Estimated by a model fitted to DFT

P63/mmc Re(10-11) on Pmc21 AlGaN2(100) [wurtzite (11-20)]; ML-r2SCAN+rVV10 (remark: this method failed a lab check: work of separation); work of separation 3.08 J/m²
PtGe(001) [Pnma] on a ThRh3(100) [Pm-3m] substrate; ML-r2SCAN+rVV10; work of separation 3.9 J/m²
FeRh(110) [Pm-3m] on a Rb2Se3(110) [Cmc21] substrate; ML-r2SCAN+rVV10 (remark: this method failed a lab check: work of separation); work of separation 1.46 J/m²
Ti3AlC(111) [Pm-3m] on a SrZnO2(100) [Pnma] substrate; ML-r2SCAN+rVV10 (remark: this method failed a lab check: work of separation); work of separation 2.3 J/m²
ZrIr3(111) [Pm-3m] on a La2O2Se(0001) [P-3m1] substrate; ML-r2SCAN+rVV10 (remark: this method failed a lab check: work of separation); work of separation 1.5 J/m²
In(101) [I4/mmm] on a La(0001) [P63/mmc] substrate; ML-r2SCAN+rVV10; work of separation 2.05 J/m²
R3m MoS2(0001) on R-3m RbSmO2(0001); ML-r2SCAN+rVV10; work of separation 0.31 J/m²
Y5Si3(0001) [P63/mcm] on a Ta2GaC(0001) [P63/mmc] substrate; ML-r2SCAN+rVV10; work of separation 3.82 J/m²
CoPt(001) [P4/mmm] on a Sn(110) [I41/amd] substrate; ML-r2SCAN+rVV10; work of separation 3.1 J/m²
MgB2(10-10) [P6/mmm] on a Pd2B(101) [Pnnm] substrate; ML-r2SCAN+rVV10; work of separation 3.12 J/m²
NbIr(101) [P4/mmm] on a TaNi3(100) [Pmmn] substrate; ML-r2SCAN+rVV10; work of separation 4.56 J/m²
P6/mmm SrAg5(0001) on Pm-3m BaSnO3(100); ML-r2SCAN+rVV10 (remark: this method failed a lab check: work of separation); work of separation 1.91 J/m²
Li(111) [Im-3m] on a Na2Te(111) [Fm-3m] substrate; ML-r2SCAN+rVV10 (remark: this method failed a lab check: work of separation); work of separation 0.6 J/m²
F-43m YPtSb(100) on Cmcm InBr(010); ML-r2SCAN+rVV10; work of separation 0.88 J/m²
MgI2(0001) [P-3m1] on a KN3(100) [I4/mcm] substrate; ML-r2SCAN+rVV10; work of separation 0.19 J/m²
Tm(10-10) [P63/mmc] on a ZrH2(101) [I4/mmm] substrate; ML-r2SCAN+rVV10; work of separation 2.32 J/m²